Within ML-HSE06+SOC, Zn0.75Mg0.25Se/In0.4375Al0.0625Ga0.5P on AlAs(001) (remark: this method failed a lab check) is found to have a conduction band offset Ec(In0.4375Al0.0625Ga0.5P) − Ec(Zn0.75Mg0.25Se) of 0.08 eV.
Within ML-r2SCAN+U, Li3Sc2P3O12 (No. 148) (remark: without LO-TO splitting) is found to have a top zone-centre optical mode of 1164 cm⁻¹.
SrMgZn(PO4)2 (P-1) was studied in ML-r2SCAN+U and HSE06, where its ε(0) equals 8.5.
C2H4ZnN8O2 (No. 2) was studied in ML-r2SCAN+rVV10, where its me* equals 7.6 m0.
A dilute Cr impurity in Te (No. 166) was studied in ML-r2SCAN+rVV10, where its solution enthalpy referenced to the pure solute element equals -0.60 eV.
non-crystalline P20.5Sr11.1Ti2O66.4 was studied in ML-r2SCAN with HSE06's shift (remark: a learned potential made the glass; this method failed a lab check), where its estimated Tauc gap equals 4.68 eV.
Within ML-r2SCAN, a crystalline Ta3YN4 electrode on a-ZrO2, with 7 interfacial O atoms per nm² (remark: a learned potential made the glass; this method failed a lab check) is found to have an eWF of 4.16 eV.
the Al0.8125In0.1875As/Ga0.625In0.375As interface (substrate: InAs0.625P0.375(110)) was studied in ML-HSE06+SOC (remark: this method failed a lab check), where its conduction band offset Ec(In0.375Ga0.625As) − Ec(In0.1875Al0.8125As) equals -0.86 eV.
non-crystalline Ta16.4La11.7Al5.4O66.6 was studied in ML-r2SCAN (remark: a learned potential made the glass), where its ΔEf equals -3.26 eV atom⁻¹.
Within ML-r2SCAN+rVV10, non-crystalline Zn40.4La7.7O51.9 (remark: a learned potential made the glass) is found to have an energy of formation of -1.94 eV atom⁻¹.
Within an ML model of a dielectric-dependent hybrid+SOC, BaHf0.75Ge0.25O3/SrZr0.5Hf0.5O3 on BaHf0.75Ti0.25O3(001) (remark: this method failed a lab check) is found to have a valence band offset Ev(BaHf0.75Ge0.25O3) − Ev(SrZr0.5Hf0.5O3) of 0.19 eV.
Within ML-HSEsol, GaBi7Mg4Te12 (No. 1) is found to have an estimated VBM–CBM gap of 0.60 eV.
Within ML-HSE06+SOC, the Cd0.75Zn0.25Se/Al0.5Ga0.5As0.375Sb0.625 interface (substrate: InP(001)) (remark: this method failed a lab check) is found to have a conduction band offset Ec(Al0.5Ga0.5As0.375Sb0.625) − Ec(Zn0.25Cd0.75Se) of 1.03 eV.
Pd5Mn2Li2 (No. 164) was studied in ML-r2SCAN, where its formation enthalpy equals -0.43 eV atom⁻¹.
Within ML-r2SCAN+rVV10, a NiAl (110) coating on In2O3 (0001) (corundum structure) (remark: this method failed a lab check) is found to have an interfacial cleavage energy of 1.55 J/m².
The (100) facet of Mo2ScPN3 (No. 99) was studied in ML-RPBE, where its DFT (RPBE) adsorption energy for H* equals -0.63 eV.
Within ML-HSE06, an oxygen atom occupying an antimony lattice site in half-Heusler PtDySb (remark: further charges may be stable; 4f levels left out) is found to have a (0/-) CTL above the VBM of 0.26 eV.
BiYNb6 (No. 38) was studied in ML-r2SCAN, where its shear modulus G equals 39.0 GPa.
the Ge/AlSb0.3125P0.6875 interface (substrate: GaAs(110)) was studied in ML-HSE06+SOC (remark: this method failed a lab check), where its conduction band offset Ec(AlP0.6875Sb0.3125) − Ec(Ge) equals -0.19 eV.
Within ML-r2SCAN+rVV10, Cu2Tb2SeS3 (No. 14) (absolute temperature 300 K) is found to have a lattice thermal conductivity κl in the absence of isotopic disorder of 1.56 W m-1 K-1.
non-crystalline Zr25.3Si8O66.7 was studied in ML-r2SCAN with HSE06's shift (remark: a learned potential made the glass; this method failed a lab check), where its estimated Tauc gap equals 5.27 eV.
Within ML-r2SCAN, quasi-harmonic to first order, SnCrGaAl (No. 216) is found to have a r²SCAN orientation-averaged coefficient of linear thermal expansion at room temperature of 22.1 ×10⁻⁶ K⁻¹.
a SiGa electrode on a-ZrO2 was studied in ML-r2SCAN (remark: a learned potential made the glass; this method failed a lab check), where its eWF equals 3.89 eV.
Within ML-r2SCAN, Rb2K3AuAs2 (P63/mmc) is found to have a formation enthalpy of -0.55 eV atom⁻¹.
The (010) surface of SO2 (P212121) was studied in ML-r2SCAN, where its surface energy equals 0.11 J/m².
BaGe2O4 (Pnma) (at 300 K) was studied in ML-r2SCAN, where its lattice thermal conductivity κl in the absence of isotopic disorder equals 3.6 W m-1 K-1.
Within ML-r2SCAN, the (10-10) surface of Ti4AlBC2 (P63/mmc) is found to have a work function φ of 4.08 eV.
Within ML-r2SCAN+rVV10, bilayer SbV2S2 (remark: this method failed a lab check) is found to have a reversible work of separation per unit interface area of 0.404 J/m².
Within ML-r2SCAN, the Ni(Nb) alloy at 400 K is found to have a Gibbs free energy of grain boundary segregation of -0.62 eV.
Within ML-r2SCAN with HSE06 band edges, a zinc atom occupying a titanium lattice site in TiK2O3 (No. 63) (remark: further charges may be stable) is found to have a (0/-) CTL above the VBM of 1.89 eV.
Within ML-r2SCAN+rVV10 with HSE06 band edges, a Ni (111) coating on SiC (11−20) (4H structure) is found to have a ΦBn of 1.60 eV.
Within ML-r2SCAN+rVV10, amorphous P15Se58Te27 (remark: a learned potential made the glass) is found to have a modulus of elasticity in tension of 15.6 GPa.